NiAs2 on c-BN(110) by ML-r2SCAN with HSE06 band edges (remark: this method failed a lab check) => electron barrier 2.81 eV
interface between AgZn and AlAs(001) by ML-r2SCAN with HSE06 band edges (remark: this method failed a lab check) => electron barrier 1.10 eV
interface between TaAl3 and c-BN(001) by ML-r2SCAN with HSE06 band edges (remark: this method failed a lab check) => electron barrier 2.99 eV
interface between RuAl and AlAs(001) by ML-r2SCAN with HSE06 band edges (remark: this method failed a lab check) => electron barrier 1.02 eV
interface between Hf5Si3 and diamond(111) by ML-r2SCAN with HSE06 band edges (remark: this method failed a lab check) => electron barrier 4.11 eV
interface between Ni3Ge and BAs(110) by ML-r2SCAN with HSE06 band edges (remark: this method failed a lab check) => electron barrier 1.43 eV
interface between ScNi2Ga and BP(001) by ML-r2SCAN with HSE06 band edges (remark: this method failed a lab check) => electron barrier 0.93 eV
ZrOs2 on Ge(110) by ML-r2SCAN with HSE06 band edges (remark: this method failed a lab check) => electron barrier 0.45 eV
interface between TaAl3 and SiGe(110) by ML-r2SCAN with HSE06 band edges (remark: this method failed a lab check) => electron barrier 0.61 eV
interface between NiSi2 and AlGaN2(10-10) by ML-r2SCAN with HSE06 band edges (remark: this method failed a lab check) => electron barrier 1.49 eV
ScIn3 on α-Ga2O3(0001) by ML-r2SCAN with HSE06 band edges (remark: this method failed a lab check) => electron barrier 0.21 eV
interface between Gd3Si5 and SiGe(110) by ML-r2SCAN with HSE06 band edges (remark: this method failed a lab check; 4f levels left out) => electron barrier 0.67 eV
interface between CuAl and α-Ga2O3(0001) by ML-r2SCAN with HSE06 band edges (remark: this method failed a lab check) => electron barrier -0.06 eV
interface between WNi4 and Si(100), with segregated In by ML-r2SCAN with HSE06 band edges (remark: this method failed a lab check) => electron barrier 0.56 eV
interface between ZrAg and Cd2SeTe(001) by ML-r2SCAN with HSE06 band edges (remark: this method failed a lab check) => electron barrier -0.12 eV
interface between HfRh3 and SiGe(100) by ML-r2SCAN with HSE06 band edges (remark: this method failed a lab check) => electron barrier 0.72 eV